# Estimates from a network trained on simulations for real and hypothetical materials

ML-DFT-r2SCAN gives the neutral La vacancy (V_La) in La2Au3Ga4In (P-4m2, tetragonal) (La-rich regime) a formation energy of 4.2 eV. ML-DFT-r2SCAN gives amorphous Si85Y8Al7 oxynitride with 14% N (remark: a learned potential made the glass) a formation energy of -2.7 eV per atom. ML-DFT-r2SCAN gives Cu3Ni2PSe7 (I-42m, tetragonal) an estimated band gap of 0.0 eV. ML-r2SCAN+rVV10 predicts that a-Si0.83C0.12N0.05 (mass density 2.759 g cm⁻³) (remark: a learned potential made the glass) has a formation energy of 0.2 eV per atom. ML-r2SCAN on a learned potential's paths predicts that migration of the O vacancy in NiZrO3 (P4mm, tetragonal) (ion charge: -2, path: the easiest) has a migration energy of 0.5 eV. ML-r2SCAN+rVV10 predicts that amorphous Lu2O3/Al2O3-doped TeO2 (9.1 mol% Lu2O3 and 4.5 mol% Al2O3) (remark: a learned potential made the glass) has a material density of 5.8 g/cm³. ML-DFT-HSE06 predicts that the O vacancy (V_O) in C18H32CdN6O8 (C2, monoclinic) (remark: further charges may be stable) has an E(+/0) - E_VBM of 2.0 eV. ML-r2SCAN+rVV10 predicts that Y4Sc2Te2Se (I2_12_12_1, orthorhombic) has a formation enthalpy of -1.1 eV per atom. ML-DFT-r2SCAN predicts that a (010) slab of Hf2O3S (Pcca, orthorhombic) has a VBM depth below vacuum of 7.2 eV. ML-r2SCAN with HSE06 band edges gives La on Ba's site in BaZnAsF (P4/nmm) (remark: further charges may be stable) an E(+/0) - E_VBM of 1.1 eV. ML-r2SCAN with HSE06 band edges gives TiRe on Ge(110) (remark: this method failed a lab check) a φBn of 0.5 eV. ML-DFT-r2SCAN predicts that a (11-23) slab of La3Th3PaO13 (R3, rhombohedral) has a VBM depth below vacuum of 5.6 eV.